# A fitted model's guesses for materials that may not exist

ML-r2SCAN gives a Cu₂Sb/4H-SiC(0001̄) stack an interfacial energy of 1.60 J/m2.